Machine-learning estimates, not calculations

| formula | symmetry | case | functional | binding energy (positive if they attract) (Na_Al(+1) + O_i(+1) → Na_Al–O_i(+2)) [eV] |
|---|---|---|---|---|
| θ-Al2O3 | C2/m | Na on Al's site next to interstitial O | surrogate hybrid DFT (HSE06) | 1.58 |